Estimated by a model fitted to DFT

crystal	method	remark	ideal work of separation [J m-2]
Pnma Ni₂Ge(001) deposited on Pnma Co₂Si(100)	ML-estimated r2SCAN+rVV10	-	4.6
Y(0001) on CaF₂(111) (fluorite type)	ML-estimated r2SCAN+rVV10	this method failed a lab check: a work of adhesion's change between two substrates	0.7
Fm-3m TiN(100) on Cmcm Pd3Te2(010)	ML-estimated r2SCAN+rVV10	-	1.5
P6₃22 Ni₃N(0001) deposited on Fm-3m Ag(100)	ML-estimated r2SCAN+rVV10	-	2.9